Estimates, from a fitted model

# ML-estimated band gap [electron volts]; ML-estimated volume per atom [Å³]; ML-estimated incompressibility [GPa]; ML-estimated Debye temperature [K]; ML-estimated ΔH_f [eV/atom]
Fe3S3O10 3.53 11.9 65 454 -1.5
Ge2TeSe0.95O0.05 0.69 25 37.4 185 -0.21
KTa3(SeO6)2 3.98 14.9 62 313 -2.3
Al6Te10Pb [P3121] 1.65 32 25.0 181 -0.62
Ca3SbO 1.44 22 62 370 -1.9
Ge0.8Sn0.2S 1.45 22 36.1 253 -0.39
Cs2AgBiBr5I 2.22 37 22.0 132 -1.2
Sm2.4Y0.6SbO3 0.87 19.6 92 289 -3.1
K2La2Sb2Se9 1.48 29 26.0 182 -1.2
Ga0.8In0.2As0.113Sb0.887 0.54 29 57 256 -0.21
SrSmAgO3 3.26 16.8 95 302 -2.6
FeN2O2Se1.92Mo0.08 2.08 17.8 23.5 218 -0.34
CaZr(VO4)2 3.05 13.2 104 452 -3.0
KCa2Zn5Sb5 0.28 26 42.3 208 -0.51
In0.79Ga0.21As0.556Sb0.444 0.28 29 57 234 -0.22
TaSeCl 1.22 21 44.1 209 -1.2
LiLa2AgS4 2.55 23 58 275 -1.9
Rb2Ga2SeS3 3.20 27 27.3 203 -1.2
SnHg3(TeCl3)2 2.81 30 19.8 129 -0.76
BaCs2GeS4 3.68 32 23.1 164 -1.5
Na2S0.91Se0.09 2.39 24 30.2 355 -1.3
CeSBr [P4/nmm] 2.45 27 49.2 234 -2.4
LiFeP1.96As0.04O7 2.60 11.6 69 541 -2.4
H0.1PbF1.9 5.29 16.7 52 189 -2.2